Surrogate-model predictions for possibly hypothetical materials:

With ML-r²SCAN, we obtain for a neutral Fe vacancy defect (VFe) in Fe2 Mo1 Pt8 (space group No. 12) (in the iron-rich limit) a defect formation energy of 1.5 eV.
Calculations on a neutral Zr vacancy defect (VZr) in Al2 In1 Zr1 (space group No. 225) (in the zirconium-rich limit) with ML-r²SCAN yield a defect formation energy of 1.2 eV.
With ML-r²SCAN+rVV10, we obtain for a neutral Cl vacancy defect (VCl) in C$_{14}$H$_{10}$ClP (space group No. 4) (in the chlorine-rich limit) a defect formation energy of 2.7 eV.
Calculations on a neutral C vacancy defect (VC) in Br5 C1 La3 (space group No. 2) (in the carbon-rich limit) with ML-r²SCAN+rVV10 yield a defect formation energy of 1.6 eV.
With ML-r²SCAN, we obtain for a neutral Ca vacancy defect (VCa) in Ca2 Hf1 O4 (space group No. 14) (in the calcium-rich limit) a defect formation energy of 9.0 eV.
With ML-HSE06+D3, we obtain for a neutral S vacancy in HfSnS3 (space group R-3) (S-rich) a defect formation energy of 3.3 eV.
With ML-r²SCAN, we obtain for a neutral C vacancy defect (VC) in Be2 C3 W2 (space group No. 166) (in the carbon-rich limit) a defect formation energy of 0.5 eV.
With ML-r²SCAN, we obtain for a neutral O vacancy defect (VO) in O6 Ta1 Zr2 (space group No. 136) (in the oxygen-rich limit) a defect formation energy of 6.5 eV.
Calculations on a neutral Ag vacancy in Y4AgC2 (space group Cmcm) (Ag-rich) with ML-r²SCAN yield a defect formation energy of 1.1 eV.
With ML-r²SCAN, we obtain for a neutral Se vacancy defect (VSe) in Ag3 Fe2 Se7 Sn1 Y1 (space group No. 9) (in the selenium-rich limit) a defect formation energy of 1.9 eV.
With ML-r²SCAN, we obtain for a neutral S vacancy defect (VS) in Ag1 Al17 S32 Zn6 (space group No. 111) (in the sulfur-rich limit) a defect formation energy of 2.6 eV.
With ML-r²SCAN, we obtain for a neutral Ni vacancy defect (VNi) in Li1 Ni4 (space group No. 139) (in the nickel-rich limit) a defect formation energy of 1.1 eV.
Calculations on a neutral S vacancy in CuCr4VS8 (space group F-43m) (S-rich) with ML-r²SCAN+rVV10 yield a defect formation energy of 3.3 eV.
With ML-r²SCAN, we obtain for a neutral N vacancy in Zr3AlN (space group Cmcm) (N-rich) a defect formation energy of 4.8 eV.
Calculations on a neutral C vacancy defect (VC) in C$_9$H$_{11}$ClN$_6$O$_2$ (space group No. 4) (in the carbon-rich limit) with ML-r²SCAN+rVV10 yield a defect formation energy of 0.3 eV.
Calculations on a neutral Ce vacancy in Tl2Ce4O11 (space group P21/c) (Ce-rich) with ML-r²SCAN yield a defect formation energy of 13.7 eV.
With ML-r²SCAN+rVV10, we obtain for a neutral Te vacancy defect (VTe) in La1 Sb3 Te6 (space group No. 166) (in the tellurium-rich limit) a defect formation energy of 1.6 eV.
Calculations on a neutral O vacancy defect (VO) in Ge1 O9 Si3 Sr1 (space group No. 188) (in the oxygen-rich limit) with ML-r²SCAN yield a defect formation energy of 5.5 eV.
Calculations on a neutral Ba vacancy defect (VBa) in Ba1 Cu4 Pr4 (space group No. 71) (in the barium-rich limit) with ML-r²SCAN+rVV10 yield a defect formation energy of 1.6 eV.
Calculations on a neutral Ru vacancy in Sr4Ru3O10 (space group Cmce) (Ru-rich) with ML-r²SCAN yield a defect formation energy of 1.3 eV.
Calculations on a neutral N vacancy defect (VN) in Ge1 N3 Y2 (space group No. 64) (in the nitrogen-rich limit) with ML-r²SCAN yield a defect formation energy of 1.9 eV.
With ML-r²SCAN, we obtain for a neutral Sr vacancy defect (VSr) in O3 Sr1 Zr1 (space group No. 140) (in the strontium-rich limit) a defect formation energy of 9.5 eV.
Calculations on a neutral O vacancy defect (VO) in As1 Ca2 Ga1 O6 (space group No. 14) (in the oxygen-rich limit) with ML-r²SCAN yield a defect formation energy of 4.1 eV.
With ML-r²SCAN, we obtain for a neutral Ti vacancy defect (VTi) in C1 O4 Ti1 (space group No. 43) (in the titanium-rich limit) a defect formation energy of 14.4 eV.